Properties predicted by machine learning for possibly hypothetical materials (not first-principles results)

Sc2TiN3 (space group P-3m1); ML-DFT (r2SCAN); electron-phonon resistivity at 300 K 22.9 μΩ cm
amorphous Te40Zn25La23Sb12 oxide; ML-DFT (r2SCAN) (remark: a learned potential made the glass); static relative permittivity εr 17.0
Au9CrMg2 (space group P4/mmm, No. 123); ML-DFT (r2SCAN); estimated band gap 0.00 eV
NbTaMgRa3O9 (space group P3m1, No. 156), T = 300 K; ML-DFT (r2SCAN); lattice thermal conductivity without isotope scattering 4.6 W m-1 K-1
film of Ni(001) on Ti-terminated Ti2SnC(0001); ML-r2SCAN+rVV10 (remark: this method failed a lab check); W_sep 5.44 J/m²
MgPbO3 (space group C2/c), neutral O vacancy, O-rich; ML-DFT (r2SCAN); energy of formation 1.76 eV
Ag(111) on IrO2(110) (rutile structure); ML-r2SCAN+rVV10 (remark: this method failed a lab check); W_sep 1.82 J/m²
ScYO3 (space group Imma, No. 74); ML-DFT (r2SCAN); high-frequency dielectric constant 4.39
Ga0.1Si0.67As0.23 glass; ML-r2SCAN+D3 (remark: a learned potential made the glass); formation energy per atom -0.39 eV/atom
Er2TeS (space group R3m, No. 160), (11-20)-oriented surface; ML-r2SCAN+rVV10; specific surface energy 1.18 J/m²
film of a-Yb0.8Si0.2O1.6 on GaN; ML-r2SCAN with hybrid band edges (remark: a learned potential made the glass; this method failed a lab check); CBO (Yb0.8Si0.2O1.6 relative to GaN) 1.96 eV
Al0.1As0.11Te0.79 glass; an ML model of a learned potential; mass per unit volume 5.44 g cm⁻³
YRh/GaP(110); ML-DFT (r2SCAN); specific interfacial energy -0.34 J/m²
Cu3Rh2 (space group R-3m, No. 166), (02-21)-oriented surface; ML-DFT (r2SCAN); r²SCAN adsorption energy of S -2.15 eV
amorphous Sb49Zn26Ga25 oxide; ML-r2SCAN+rVV10 (remark: a learned potential made the glass); formation energy per atom -1.67 eV/atom
Ga16Cr15B24Te5 (space group P42/mmc, No. 131); ML-DFT (r2SCAN); bulk modulus B 94 GPa